Surrogate-model predictions

- film of R-3m Pt2Te3(0001) on P4_2/mmc PtS(101): surrogate r2SCAN+rVV10 (remark: this method failed a lab check: work of separation) work of separation 0.6 J/m²
- film of P6_222 NbGe2(10-11) on C2/m As2Te3(100): surrogate r2SCAN+rVV10 (remark: this method failed a lab check: work of separation) work of separation 0.79 J/m²
- film of Immm Ti3B4(001) on P4_2/mnm MoO2(001): surrogate r2SCAN+rVV10 work of separation 3.61 J/m²
- P42/mnm MnF2(101) on R-3c CaCO3(0001): surrogate r2SCAN+rVV10 work of separation 0.85 J/m²